Provenance: each value below was estimated by a machine-learned model emulating the named method, and none was calculated or measured. Some random noise has been added.

If you need the neutral-state binding energy for Cl occupying one O site and Sn on the Cu sublattice side by side in Cu2O (Pn-3m), estimated HSE06 gives 0.8 eV.
For the impurity-modified work of separation of a film of CuPd(110) on α-cristobalite-type SiO2(111) with 5.7 N atoms per square nanometre at the interface (remark: this method failed a lab check: a work of adhesion's change between two substrates), estimated r2SCAN+rVV10 yields 0.65 J/m2.
The predicted interface segregation energy (referenced to the dopant inside the semiconductor, negative if the best interface site attracts it) for one Fe atom in an interstitial position at the interface that Si(110) forms with PtGe2 (CaCl2 type) (remark: an idealized interface), using estimated r2SCAN, is -2.1 eV.
System: the Cu(001)/ruthenium diboride-type RuB2(110) junction incorporating B at an areal density of 3.4 nm^-2 (remark: this method has passed no lab check, and failed one on pairs that react); functional: estimated r2SCAN+rVV10; work of separation (relaxed, with the impurity staying on whichever surface gives the lower energy): 3.6 J/m².
For a single S interstitial immediately neighbouring Ag at an interstitial site in 3C-SiC, estimated HSE06 gives the neutral-pair binding energy (positive when the pair is more stable than its separate neutral parts) as 2.23 eV.
For the Sc_i defect located at the SiGe(001)/amorphous Ti0.8Si0.2O2 boundary (remark: an idealized interface; a learned potential made the glass), the bulk-to-interface segregation energy at the estimated r2SCAN level of theory is -5.01 eV.
The estimated HSE06 value of the pair binding strength (energy by which the neutral pair lies below its separate neutral constituents) for an interstitial Cr atom in the first coordination shell of F substituting for O in zircon, ZrSiO4 is about -0.7 eV.
The estimated HSE06 data give the neutral binding energy (referenced to the two isolated neutral defects, positive if pairing is favoured) for a pair of adjacent defects in monolayer WS2 comprising Cr on the W sublattice and the Bi_S substitutional defect as about 0.99 eV.
Checked the estimated HSE06 binding energy (neutral pair relative to its separate neutral parts, positive if bound) for silicon containing a single Mo atom replacing Si and a single Na interstitial as nearest neighbours and got 1.51 eV.
The short answer is that the estimated HSE06 pairwise binding energy for interstitial Li and Br on the O sublattice side by side in HfZrO4 (Pc) (remark: all defects neutral) is -0.3 eV.
